Rough figures, taken from calculations and perturbed at random

| compound | space group | system | theory | remark | binding energy (positive if they attract) (between neutral defects) [eV] |
|---|---|---|---|---|---|
| HfO2 | Pca21 | La on the Hf site paired with Sr in place of one Hf atom | approximate HSE06 | the host may rearrange around La_Hf–Sr_Hf(0) | 0.53 |